These calculated values have been blurred a little, so none is exact

With approximate HSE06, we obtain for N in place of one O atom paired with a H_i interstitial in polar orthorhombic HfO2 (space group Pca21) a binding energy (positive if they attract) (N_O(-1) + H_i(+1) → N_O–H_i(0)) of 0.93 eV.
With approximate HSE06, we obtain for the F_N-Fe_Ga complex in wurtzite GaN (space group P63mc) a Fermi-level-dependent binding energy at the valence band's top of -0.18 eV.
With approximate HSE06, we obtain for a W atom occupying a Hf site beside substitutional La on the Hf sublattice in Hf0.5Zr0.5O2 in hafnia's polar orthorhombic form, with Hf and Zr in alternate (001) planes a transition level for +2/+1 relative to the VBM of 0.73 eV.